This document contains no calculations or measurements, only machine-learned estimates of what each named method would give. Some random noise has been added.

The predicted binding energy (energy cost of separating the pair) for neutral pair from neutral constituents for the Ta_Si-Li_Si complex in elemental silicon, using ML-estimated hybrid DFT (HSE06), is 3.74 eV.
In the case of one tellurium atom in place of a host Si atom at the interface that Si(100) forms with V2B3 (remark: an idealized interface), the segregation energy (energy change on moving the dopant from inside the semiconductor to its most stable interface site) from ML-estimated DFT (r2SCAN) is -2.4 eV.
The separation energy per unit area (after relaxation, impurity kept on the side that minimizes the energy) for the Ni(111)/rock salt-structured TaN(001) junction incorporating 1.1e15 fluorine atoms per square centimetre (remark: not checked against measurements), according to ML-estimated DFT (r2SCAN), is about 0.1 J/m².
For a system consisting of the complex formed by a S-on-Si substitution and a S-on-Ge substitution in zinc-blende SiGe (alloy in an ordered configuration), the ML-estimated hybrid DFT (HSE06) binding energy (positive if they attract) (between neutral defects) is about 2.02 eV.
With exchange and correlation described by ML-estimated DFT (r2SCAN), the dopant segregation energy for titanium at an interstitial site at an interface site in the Yb/Ge(110) stack (remark: an idealized interface) is about -2.9 eV.
The binding energy (positive if they attract) (between neutral defects) for Sb on N's site next to Si on N's site in wurtzite GaN (P63mc), according to ML-estimated hybrid DFT (HSE06), is about 1.6 eV.
Using ML-estimated hybrid DFT (HSE06), we find that the Eb (isolated defects minus complex) for neutral defects for a vacancy of Sr next to interstitial Ti in tetragonal SrTiO3 (I4/mcm) is 7.27 eV.
Our ML-estimated r2SCAN+rVV10 estimate of the relaxed separation work (lower of the values for leaving the impurity on the film or on the substrate) for SrO(110) coated with Ir(111), with an amount of chlorine equivalent to 0.65 ML at the boundary (remark: this method failed a lab check: a work of adhesion's change between two substrates) is 1.3 J/m².
For the E_b (energy cost of separating the pair) for neutral pair from neutral constituents for the (Mn_B–F_i) defect complex in h-boron nitride, the ML-estimated hybrid DFT (HSE06) value is 1.81 eV.
In ML-estimated DFT (r2SCAN), the relaxed separation work associated with Ta(110) on baddeleyite-structured HfO2(-111) with 4.6 chromium atoms per square nanometre trapped beneath the film (remark: not checked against measurements) is 1.23 J/m².
ML-estimated DFT (r2SCAN) segregation energy per dopant atom for the phosphorus-on-Ge substitution where CaGe meets Ge(110) (remark: an idealized interface): about -1.5 eV.
